compound	space group	case	theory	remark	result
PbIn2S4	Cmcm, orthorhombic	indium diffusion via vacancies, ion charge: 2, path: the easiest	ML-r²SCAN on a learned potential's paths	-	migration barrier 1.09 eV
Hf3Y on amorphous ZrO2 with 2 O/nm² between them	-	-	ML-r2SCAN	a learned potential made the glass; this method failed a lab check	effective work function 3.55 eV
Rh2Ge/diamond(100) contact	-	-	ML-r2SCAN	-	interface energy 4.23 J/m²
Rb3Ca2US6	C2/m	(001) surface	an ML model of the study of adsorption in HSE06 (starting from r²SCAN's structures)	-	adsorption energy of OH by HSE06 0.22 eV
NbRh3/BAs(110) contact	-	-	ML-r2SCAN	-	interface energy 1.13 J/m²
Cr(C4H8O2)Cl2·2H2O (011)	P21/c, monoclinic	-	ML-r²SCAN+rVV10	-	ionization energy 3.76 eV
Si16.9Sc12.9Al8.9Ti1.6O39.4N20.3 glass	-	-	an ML model of a learned potential	-	density 3.14 g/cm³
PuMg6Ga3Rh7 (001)	P21/m, monoclinic	-	ML-r2SCAN	-	work function 3.66 eV
neodymium tantalate (NdTaO4)	C2/c, monoclinic	oxygen vacancy defect (Vac_O)	ML-r²SCAN with HSE06 band edges	further charges may be stable; 4f levels left out	transition level above valence band (0/-1) 5.08 eV
In0.375Al0.4375Ga0.1875As/Al0.6875In0.3125As heterojunction, coherently strained to (001)-oriented InP	-	-	ML-HSE06 + spin-orbit coupling	this method failed a lab check	hole barrier from the first layer into the second 0.10 eV
P-6m2 NbN(10-10) on P-4m2 InGaP2(100) [zincblende (110)]	-	-	ML-r²SCAN+rVV10 with HSE06 band edges	this method failed a lab check	electron barrier 0.78 eV
ZnCrSbTe3O3	P3m1, trigonal	-	ML-r²SCAN+U	-	bulk modulus 47.8 GPa
La(111)/Al-terminated AlB2(0001)	-	-	ML-r²SCAN+rVV10	this method failed a lab check	work of separation 2.97 J/m²
amorphous Hf0.89Ga0.11Ox	-	-	ML-r2SCAN	a learned potential made the glass	static dielectric constant 18.4
Ba2Sc2(B2O5)(BO3)2	C2/c	Ta on Sc's site	ML-r²SCAN with HSE06 band edges	further charges may be stable	transition level above valence band (+1/0) 4.54 eV
Cr3C(010) contact to cubic ZnS(110)	-	-	ML-r²SCAN+rVV10 with HSE06 band edges	this method failed a lab check	electron barrier 0.97 eV
Au5Al6O12	P2/m, monoclinic	neutral oxygen vacancy defect (Vac_O), at the O-rich extreme	ML-r2SCAN	-	formation energy 3.53 eV
In8PH13C5I10N3	R3, rhombohedral	-	ML-r²SCAN+rVV10	-	formation energy -0.36 eV/atom
La7Al9Cu6Pd6	Immm, orthorhombic	-	ML-r2SCAN	-	shear modulus 30.6 GPa
Cu3Au(111)/CaMg2As2(0001)	-	-	ML-r²SCAN+rVV10	this method failed a lab check	work of separation 1.34 J/m²
LaScO3/AgNbO3 heterojunction, coherently strained to (001)-oriented LaScO3	-	-	an ML model of a dielectric-dependent hybrid + spin-orbit coupling	this method failed a lab check	hole barrier from the first layer into the second -0.90 eV
GdRhAl2	Cmcm, orthorhombic	-	ML-r²SCAN, quasi-harmonic to first order	-	mean linear thermal expansion at 300 K by r2SCAN 9.8 10⁻⁶/K
monolayer MoSi2N4/Ca2N interface	-	-	ML-r²SCAN+rVV10	-	unrelaxed work of separation 0.88 J/m²
NaHgAs	Fddd, orthorhombic	-	ML-r²SCAN+rVV10	-	static dielectric constant 17.7